Predictions of a model fitted to DFT for real and hypothetical materials (not first-principles results):

TaON in C2/m, W on Ta's site, in the growth that favours it most by ML-r²SCAN with HSE06 band edges (remark: further charges may be stable) → energy of defect formation with the Fermi level at the gap centre 0.3 eV
MoMnCrAl in F$\bar{4}$3m by ML-r²SCAN → formation energy per atom -0.1 eV atom⁻¹
Os(10$\bar{1}$0)/1L-phosphorene junction by ML-r²SCAN+rVV10 → work per unit area to rigidly separate the interface 5.0 J m-2
Na$_4$ZnGe$_2$Se$_6$ in C2 by ML-r²SCAN → conduction-band effective mass 0.6 m_e
La$_x$Y$_{1-x}$LuO$_3$ (x = 0.5)/Sr$_x$Pb$_{1-x}$ZrO$_3$ (x = 0.5) heterojunction, (001) orientation, at the in-plane lattice constant of BaZrO$_3$ by an ML model of a dielectric-dependent hybrid + SOC (remark: this method failed a lab check) → band offset VBM(first layer) − VBM(second layer) -0.3 eV
CsGaC$_9$S$_2$ in Im$\bar{3}$m by ML-r²SCAN+rVV10 → predicted E$_{gap}$ 0.0 eV
Y$_8$As$_3$Te$_4$S in R$\bar{3}$m by ML-r²SCAN+rVV10 → shear modulus 48 GPa
Al0.4375Ga0.5625N/Mg0.375Cd0.25Zn0.375O on Mg0.25Zn0.75O(10−10) by ML-HSE06 + SOC (remark: this method failed a lab check) → band offset CBM(second layer) − CBM(first layer) -0.8 eV
RuMg$_4$Cd$_2$Zn in I4/mcm by ML-r²SCAN → bulk elastic modulus 68 GPa
amorphous Al0.9Ta0.1O1.45 on GaN by ML-r²SCAN with hybrid band edges (remark: a learned potential made the glass; this method failed a lab check) → conduction band offset (barrier for electrons) 2.6 eV
MnSb$_2$O$_6$F$_2$ in P$\bar{3}$m1 by ML-r²SCAN+rVV10 → conduction-band effective mass 1.4 m_e
ruthenium monosilicide in P2$_1$3 by ML-HSE06 → predicted E$_{gap}$ 0.7 eV
BaAgP(0001)/KH(100) interface by ML-r²SCAN+rVV10 (remark: this method failed a lab check) → ideal work of separation (W$_{sep}$) 0.4 J m-2
Ba$_2$TeO$_5$ in P2$_1$/c by ML-r²SCAN → predicted E$_{gap}$ 3.2 eV
Al(110)/BaB$_2$O$_4$(11$\bar{2}$0) interface by ML-r²SCAN+rVV10 with HSE06 band edges (remark: this method failed a lab check) → n-type Schottky barrier height 1.5 eV
Sc$_6$Ir$_2$O in P2$_1$/c by ML-r²SCAN → intraband plasma frequency 1.6 eV
RbGdHgS$_3$ in Cmcm, (113)-oriented surface, from the bulk band edges by ML-r²SCAN+rVV10 → ionization potential (IP) 5.3 eV
As$_{31}$S$_{39}$Se$_{30}$ glass by an ML model of a learned potential → ρ$_{mass}$ 3.4 g/cm^3
LaH$_2$/4H-SiC(000$\bar{1}$) metal-semiconductor junction by ML-r²SCAN → specific interface energy γ$_i$ 1.6 J m-2
Li$_2$AgBi$_3$Se$_6$ in C2/m by ML-HSE06 → predicted E$_{gap}$ 1.1 eV
Al$_{14}$Ni$_{48}$AgPd in C2/m by ML-r²SCAN → shear modulus 97 GPa
Pd$_2$Ga/diamond(110) metal-semiconductor junction by ML-r²SCAN → specific interface energy γ$_i$ 4.8 J m-2
Sr2GeSe4 in P21/m, at 300 K by ML-r²SCAN+rVV10 → lattice contribution to thermal conductivity in the isotopically pure limit 0.7 W m⁻¹ K⁻¹
Sc$_2$Ga$_{14}$Pt$_3$Au$_3$ in R$\bar{3}$c by ML-r²SCAN → formation energy per atom -0.5 eV atom⁻¹